Estimated by a model fitted to DFT

1. Cc Cu2SnS3(010) on Cc Cu2GeSe3(010): estimated r²SCAN+rVV10 interfacial work of separation 1.2 J/m^2